Surrogate-model predictions

ML-predicted hybrid DFT (HSE06) run on monoclinic hafnium dioxide (P21/c), W-on-Hf substitution next to a W-on-Hf substitution (WHf–WHf) finished: pair binding energy (energy released on pairing) for W_Hf′ + W_Hf^{×} → (W_Hf-W_Hf)′ = 0.29 eV